Estimated by a model fitted to DFT

{"compound": "P6422 TaSi2(10-10) on P63/mmc Ru(10-10)", "method": "surrogate r2SCAN+rVV10", "work of interfacial separation [J/m^2]": 4.78}
{"compound": "Fm3̄m Rh₂P(110)/R3c BiAlO₃(112̄0) interface", "method": "surrogate r2SCAN+rVV10", "remark": "this method failed a lab check: work of separation", "work of interfacial separation [J/m^2]": 1.54}